Machine-learning estimates for known or invented materials (not calculations):

According to ML-r2SCAN, SrAl2C2 (No. 194) has a magnetic moment of 0.000 Bohr magnetons per atom.